According to ML-r2SCAN, WTeO6 [R-3, #148] has a ⟨ħω_LO⟩ of 80.4 meV.